Estimates, from a fitted model

Each compound, then its ML-estimated volume modulus [gigapascals]
NiIr$_{2}$V (R$\bar{3}$m, rhombohedral) is 274
GdCu$_{0.4}$In$_{1.6}$ is 65
ScLaCa$_{3}$Te$_{3}$O$_{12}$ is 59
SmN2 is 147
Re$_{0.05}$Zr$_{0.95}$Br$_{3.1}$ is 14.5
Rb3CuPbCl9 is 16.8
SbHO$_{2}$ is 26.8
Pb$_{3}$NiYb$_{5}$ is 51
Cs10Y3MnF21 is 32.1
SeNi$_{2}$ is 122
CrFO is 126
NdCaCuFeO₅ is 121
LaFe4Si12 is 149
B$_{2}$P is 148
InNaO$_{4}$ (P2$_{1}$2$_{1}$2$_{1}$, orthorhombic) is 66
Ti$_{2}$CSe is 172
Y$_{0.22}$Er$_{0.78}$Cd is 62
Fe$_{2}$MgSe$_{4}$ is 42.6
Nb3Cr2NiBi3O16 is 115
V2FeSe4 is 72
CsSbN$_{2}$ (C2/c, monoclinic) is 32.1
PdPb0.04Mn0.96S2 is 74
Ta$_{0.2}$W$_{0.8}$B is 345
CoLaSr$_{2}$O$_{5}$ is 102
La$_{2}$C$_{2.3448}$Si$_{0.5862}$ is 95
NH$_{4}$Sb$_{4}$O$_{6}$I (P6/mmm, hexagonal) is 28.5
Au0.5Pt0.5F2 (P-3m1) is 37.6
TiGeO$_{4}$ is 215
ZnSO$_{3}$ (Pbca, orthorhombic) is 45.7
CK4O4 is 33.0
Ru$_{4}$ErP$_{12}$ is 181
NiCa$_{3}$ is 26.5